Machine-learning estimates, not calculations

## Ge-I, interstitial vanadium next to B at a substitutional site
surrogate HSE results
E_bind for neutral pair from neutral constituents (positive means attraction): 1.11 eV